Machine-learning estimates, not calculations

Task: estimate the ML-predicted r2SCAN+rVV10 result for Co2Al9(001) (P2_1/c)/zinc(0001) (P6_3/mmc).
Answer: W_sep 1.97 J m⁻²

Task: estimate the ML-predicted r2SCAN+rVV10 result for Co2MnGe(100) (Fm-3m)/copper dialuminide (101) (I4/mcm).
Answer: W_sep 4.13 J m⁻²

Task: estimate the ML-predicted r2SCAN+rVV10 result for indium monotelluride (100) (Fm-3m)/CsS(101) (Immm) (remark: this method failed a lab check: work of separation).
Answer: W_sep 0.29 J m⁻²

Task: estimate the ML-predicted r2SCAN+rVV10 result for R-3 BiI3(0001) on P-3m1 AgScSe2(0001).
Answer: W_sep 0.5 J m⁻²

Task: estimate the ML-predicted r2SCAN+rVV10 result for Nb5Te4(110) (I4/m)/vanadium diboride (10-12) (P6/mmm).
Answer: W_sep 1.9 J m⁻²

Q: What does ML-predicted r2SCAN+rVV10 give for CaAg(010) (Cmcm)/cobalt monogermanide (110) (C2/m)?
A: The W_sep is 2.1 J m⁻².

Q: What does ML-predicted r2SCAN+rVV10 give for lanthanum tantalate (001) (P2_1/c)/rubidium sulfide (110) (Fm-3m)?
A: The W_sep is 1.03 J m⁻².

Q: What does ML-predicted r2SCAN+rVV10 give for Pm-3m TmTl(110) on P4/mmm PdHg(101)?
A: The W_sep is 2.24 J m⁻².

Q: What does ML-predicted r2SCAN+rVV10 give for I4/mcm V5Si3(100) on F-43m AgI(100) (remark: this method failed a lab check: work of separation)?
A: The W_sep is 2.09 J m⁻².

Task: estimate the ML-predicted r2SCAN+rVV10 result for zinc germanium phosphide (100) (I-42d)/AlGaN2(100) (Pmc2_1) [wurtzite (11-20)].
Answer: W_sep 1.68 J m⁻²

Task: estimate the ML-predicted r2SCAN+rVV10 result for NbIr(100) (P4/mmm)/Ba3Nb2O8(01-12) (R-3m) (remark: this method failed a lab check: work of separation).
Answer: W_sep 1.39 J m⁻²

Q: What does ML-predicted r2SCAN+rVV10 give for NbGa3(112) (I4/mmm)/zinc telluride (110) (F-43m) (remark: this method failed a lab check: work of separation)?
A: The W_sep is 0.78 J m⁻².